# Output of a DFT surrogate for materials that may not exist (not calculations)

ZrNi2Ga on H-terminated diamond(110) by ML-DFT-r2SCAN -> interface energy per unit area 0.49 J m-2
Nb5Te4 on Si(111), with segregated Mg by ML-DFT-r2SCAN -> interface energy per unit area 0.54 J m-2